Estimates for ideal, clean interfaces

Calculations on P42/mnm MoO2(001) on P4/mmm BaNb7O9(001) with ML-r2SCAN+rVV10 yield a W_sep of 1.5 J m⁻². Calculations on Fm3̄m TbTe(100) with an I4₁/amd YSi₂(001) overlayer with ML-r2SCAN+rVV10 yield a W_sep of 1 J m⁻².